These calculated values have been blurred a little, so none is exact.

For the beryllium-carbon pair (BeAl–CN) in AlN, the (−1/0) charge transition level above the VBM at the approximate r2SCAN level of theory is about 0.7 eV.
The approximate PBE0 value of the (−1/0) charge transition level above the VBM for the magnesium-oxygen pair (MgB–ON) in h-BN is 5.9 eV.
The entry for S on O's site next to interstitial Li in β-Ga2O3 (C2/m) (remark: S_O–Li_i(+5) may not be converged) records the approximate r2SCAN (+3/+5) charge transition level above the VBM as 0.53 eV.
In approximate r2SCAN, the (−3/−1) charge transition level above the VBM associated with the germanium-vacancy pair (GeLa–VO) in A-type La$_{2}$O$_{3}$ is 3.4 eV.
For nitrogen on the oxygen site (NO) in baddeleyite-type HfO$_{2}$, the (+2/+4) charge transition level above the VBM expected from approximate PBE0 is about 2.33 eV.
